Surrogate-model predictions (not simulated directly)

Within ML-r2SCAN, against HSE06's band edges, Cl in an interstitial position in AlN (P6₃mc) is found to have an energy separation between the deepest defect level and the nearest band edge of 2.2 eV.

H in an interstitial position in Sn₄Ti₈Ra₃O₂₇ (R3) was studied in ML-r2SCAN, against HSE06's band edges, where its energy separation between the deepest defect level and the nearest band edge equals 0.6 eV.

A Cl-for-S substitution in PaMn₂Tl₃S₆ (C2/m) was studied in ML-r2SCAN+rVV10, against HSE06's band edges, where its energy separation between the deepest defect level and the nearest band edge equals 0.37 eV.

A N-for-S substitution in InLiS₂ (P3m1) was studied in ML-r2SCAN, against HSE06's band edges, where its energy separation between the deepest defect level and the nearest band edge equals 0.8 eV.